Surrogate-model predictions

Crystal, Theory, Remark, Work of separation [J/m²]
Fe3Al(110)/PtS(101) interface, ML-r²SCAN+rVV10, this method failed a lab check: work of separation, 2.84
P63/mmc PtSn(10-10) on Im-3m Ta(110), ML-r²SCAN+rVV10, -, 3.1
Cu(111)/Sr2NBr(0001) interface, ML-r²SCAN+rVV10, this method failed a lab check: work of separation, 0.4
Ti2GaN(0001)/Ta2AlC(0001) interface, ML-r²SCAN+rVV10, -, 5.97
TlF(100)/NaNO3(10-14) interface, ML-r²SCAN+rVV10, -, 0.18
hexagonal NbN(10-10)/GaAs(110) interface, ML-r²SCAN+rVV10, this method failed a lab check: work of separation, 0.6
CuAu(101) bonded to polar orthorhombic hafnia-type HfO2(110), ML-r²SCAN+rVV10, this method failed a lab check: a work of adhesion's change between two substrates, 1.24
TiIr3(110)/SnS(100) interface, ML-r²SCAN+rVV10, this method failed a lab check: work of separation, 2.67
TiSi(001)/Hf(0001) interface, ML-r²SCAN+rVV10, -, 3.57
SrNb2O6(010)/Sc2Se3(001) interface, ML-r²SCAN+rVV10, -, 0.83
Ta(100)/Sc2C(0001) interface, ML-r²SCAN+rVV10, -, 2.56
HfSiS(001)/Ni2B(110) interface, ML-r²SCAN+rVV10, -, 2.06
Fm-3m Al(111) on P-3m1 HfS2(0001), ML-r²SCAN+rVV10, this method failed a lab check: work of separation, 0.53
La(001) bonded to Si2N2O(010), ML-r²SCAN+rVV10, this method failed its lab check, 2.66
Pm-3m HfRu(100) on F-43m GaP(110), ML-r²SCAN+rVV10, this method failed a lab check: work of separation, 3.35
Fm-3m PrH2(111) on Cmc21 Ag2GeS3(100), ML-r²SCAN+rVV10, this method failed a lab check: work of separation, 1.33